Provenance: each value below was estimated by a machine-learned model emulating the named method, and none was calculated or measured. Some random noise has been added.

ML-estimated HSE06 | the nearest-neighbour pair of substitutional Ga on the Al site and an interstitial S atom in AlAs | binding energy (cost of moving the two defects far apart, all species neutral) | 0.5 eV
Note on one B atom in an interstitial position with Ag occupying one Zn site as its nearest neighbour in zinc-blende ZnSe: binding energy (energy released when two neutral defects form a neutral pair) with ML-estimated HSE06 is 2.8 eV.
As for a vacant N site in the first coordination shell of Ag at a site normally held by B in cubic BN, the pairing energy (isolated neutral defects minus neutral pair, positive if bound) with ML-estimated HSE06 comes out at 8.64 eV.
Estimated association energy (energy released on pairing, with all species neutral) for a complex of one Br atom in place of a host N atom and one C atom in an interstitial position at nearest-neighbour separation in wurtzite GaN (ML-estimated HSE06): 1.53 eV.
Here the pairing energy (isolated neutral defects minus neutral pair, positive if bound) for MgO (Fm-3m) with H on the O sublattice sitting right next to Zr on the Mg sublattice is given by ML-estimated HSE06 as about 3.4 eV.
With exchange and correlation described by ML-estimated HSE06, the binding energy (neutral pair relative to its separate neutral parts, positive if bound) for Cu occupying one W site in the first coordination shell of a vacancy left by a missing S atom in bulk 2H-WS2 is about 1.61 eV.
Within the ML-estimated HSE06 approximation, the complex binding energy (sum of the two neutral formation energies minus that of the neutral pair) for Si on the N sublattice as a nearest neighbour of an extra O atom between lattice sites in bulk hexagonal BN takes the value about 3.3 eV.
According to ML-estimated HSE06, the neutral complex binding energy for a defect pair in WS2 (P63/mmc) with one Au atom in an interstitial position next to C on the W sublattice equals 1.23 eV.
